Machine-learning estimates, not calculations

- cadmium (10-10)/InGaN2 (100) [wurtzite (11-20)] stack: ML-r2SCAN+rVV10 (remark: this method failed a lab check: work of separation) work of separation W_sep 1.61 J/m²
- PtCoO2 (0001)/sodium chloride (100) stack: ML-r2SCAN+rVV10 (remark: this method failed a lab check: work of separation) work of separation W_sep 1.07 J/m²
- P-3m1 Ni2In3(10-10) on P63/mmc Ti3SiC2(0001): ML-r2SCAN+rVV10 work of separation W_sep 3.8 J/m²
- TaNi3 (010)/manganese bismuth (10-10) stack: ML-r2SCAN+rVV10 work of separation W_sep 2.94 J/m²